Output of a DFT surrogate (not calculations).

With ML-r2SCAN+U, we obtain for ScFe2O2F5 (P21/c) an electron band mass of 32 m₀.

Calculations on amorphous Si32Hf27Y22Al19 oxide with ML-r2SCAN+rVV10 (remark: a learned potential made the glass) yield a per-atom formation energy of -3.42 eV atom⁻¹.

With ML-r2SCAN with HSE06 band edges, we obtain for a film of titanium monoselenide on H-terminated diamond(111) (remark: this method failed a lab check) an electron barrier height of 4.80 eV.

Calculations on Pt7YCa2P3 (I-4m2) with ML-r2SCAN yield a Drude plasma frequency of 2.62 eV.

Calculations on amorphous Ti75Ge25 oxide with ML-r2SCAN+rVV10 (remark: a learned potential made the glass) yield a gravimetric density of 3.95 g/cc.

Calculations on Sc6AlSi3Ni13Ru (I4/mmm) with ML-PBEsol yield an electron-phonon resistivity at 300 K of 38.2 uOhm cm.

With ML-HSE06, we obtain for CaSbPO6 (P312) an estimated VBM–CBM gap of 5.60 eV.

Calculations on Cu2Pt3Ba (P6/mmm) with ML-r2SCAN yield an E_form of -0.52 eV atom⁻¹.

Calculations on a gallium nitride channel with an a-Al0.9In0.1O1.29N0.14 dielectric with ML-r2SCAN with hybrid band edges (remark: a learned potential made the glass; this method failed a lab check) yield an electron barrier height of 1.25 eV.

Calculations on UCs2Br5F (Cm) with ML-HSE06 yield an estimated VBM–CBM gap of 3.30 eV.

With ML-r2SCAN+rVV10, we obtain for CuPd(110) on ZrSi2(001) (C49 structure) (remark: this method failed a lab check) a work of separation (WoS) of 3.65 J m⁻².

Calculations on CuSe2Cl in bilayer form with ML-r2SCAN+rVV10 (remark: this method failed a lab check) yield an interlayer separation energy of 0.284 J m⁻².

Calculations on the (113) surface of Mg2Sc2Te5 (P4/mmm) with ML-r2SCAN+rVV10 yield a vacuum work function of 4.74 eV.

Calculations on BaCsP (F-43m) with ML-r2SCAN yield an electron band mass of 0.38 m₀.

With ML-r2SCAN, we obtain for Ti2P4Ir5(0001) (R-3m) a vacuum work function of 5.08 eV.

With ML-r2SCAN, we obtain for tantalum dissolved at low concentration in fcc Cu an enthalpy of dissolution of the solute from its elemental form of 1.39 eV.

Calculations on InZn4Mg (C2/m) with ML-r2SCAN yield a Drude plasma frequency of 7.87 eV.

With ML-HSE06 + SOC, we obtain for the cadmium selenide/Al0.4375In0.5625As heterojunction, pseudomorphic on InP0.75Sb0.25(001) (remark: this method failed a lab check) a CBO (second layer − the first layer) of 0.39 eV.

With ML-r2SCAN, we obtain for GaPb on amorphous Al2O3 (remark: a learned potential made the glass) an unrelaxed interfacial separation energy per unit area of 0.32 J m⁻².

With ML-HSE06, we obtain for NaPb2OsO6 (P21/c) an estimated VBM–CBM gap of 0.61 eV.

Calculations on TaLi2C6 (R-3m) with ML-HSE06 (remark: without LO-TO splitting) yield a top zone-centre optical mode of 1662 cm⁻¹.

Calculations on WLa2N3(011) (Immm) with ML-r2SCAN yield a vacuum work function of 2.00 eV.

Calculations on a germanium channel with an a-Ga0.8Hf0.2O1.6 dielectric with ML-r2SCAN with hybrid band edges (remark: a learned potential made the glass; this method failed a lab check) yield an electron barrier height of 0.89 eV.

Calculations on the largely disordered PbW/a-Al2O3 interface, interfacial oxygen 2 nm⁻² with ML-r2SCAN (remark: a learned potential made the glass; this method failed a lab check) yield an effective workfunction Φ_eff of 4.28 eV.